ML estimates for materials that may not exist (not first-principles results)

ML-r2SCAN run on (SiO₂)₀.₈₅₆(Sc₂O₃)₀.₀₇(TiO₂)₀.₀₇₅ glass (remark: a learned potential made the glass) finished: predicted gap with tail states = 3.70 eV
ML-r2SCAN run on Fe₃Rh₁₂Cu [P4/mmm], (201) facet finished: specific surface energy = 2.28 J/m²